Estimates from a network trained on simulations for possibly hypothetical materials:

We ran ML-r2SCAN with HSE06 band edges on Ni on Ga's site in GaN [P63mc] (remark: further charges may be stable) and found that its transition level above valence band (0/-1) is 2.00 eV. We ran ML-r2SCAN with HSE06 band edges on C on P's site in Ag3Ga2Ge3P6 [I-43m] (remark: further charges may be stable) and found that its transition level above valence band (0/-1) is 0.03 eV.